Machine-learning estimates for real and hypothetical materials (not first-principles results)

ML-HSE06 hybrid DFT predicts that cobalt selenide (Co2Se3) [P-3m1, No. 164] has an estimated band gap of 0.00 eV.